Surrogate-model predictions

crystal & symmetry & system & method & remark & result \\
\hline
c-In2O3 & - & nearest-neighbour configuration of the Zn_In substitutional defect and Y at a site normally held by In & ML-predicted HSE06 & - & fixed-charge binding energy for Y_In(0) + Zn_In(-1) → Y_In–Zn_In(-1) 0.08 eV \\
Hf0.5Zr0.5O2 in hafnia's polar orthorhombic form, with Hf and Zr in alternate (001) planes & - & complex of a Ca atom occupying a Hf site and Sc in place of one Hf atom & ML-estimated HSE06 & - & binding energy for E_F pinned at mid-gap -0.28 eV \\
polar orthorhombic HfO2 & - & nearest-neighbor pair of N substituting for O and Lu on the Hf site & estimated HSE06 & - & binding energy (attraction positive) for Lu_Hf(-1) + N_O(+5) → Lu_Hf–N_O(+4) 1.09 eV \\
m-ZrO2 & - & 1NN complex of Cl at an interstitial site with Mg substituting for Zr & ML-estimated HSE06 & - & defect-pair binding energy for Mg_Zr(-2) + Cl_i(0) → Mg_Zr–Cl_i(-2) 0.8 eV \\
rutile GeO2 & - & Si_Ge substitution paired with a Ni atom at an interstitial site & ML-HSE06 & - & stabilization energy of the pair in Si_Ge(0) + Ni_i(+2) → Si_Ge–Ni_i(+2) 0.16 eV \\
3C-SiC & - & Be_Si-S_C pair & ML-estimated HSE06 & - & binding energy (positive if they attract) (between neutral defects) 5.94 eV \\
diamond cubic Si & Fd-3m & Ta on the Si site paired with interstitial Fe & surrogate HSE06 & shallow levels aren't counted & E(+1/0) − E_VBM 0.97 eV \\
C & Fd-3m & Pt_C–V_C complex carrying total charge 0, diamond-cubic & ML-HSE06 & - & migration barrier 8.98 eV \\